Estimates, from a fitted model

compound | ML-estimated E_g [electron volts]
SiPdSe4 (C2/m) is 1.24
Ho0.64Lu0.36VO4 is 3.67
Nd0.02Mg0.98TiO3 is 4.15
Al2GaSb3 is 1.35
Li2Hg3Se8Ge2 is 1.64
Li3V0.9P0.1O4 is 3.72
Be0.99Mg0.01P2 is 1.70
K2MnV2I2O6 is 1.97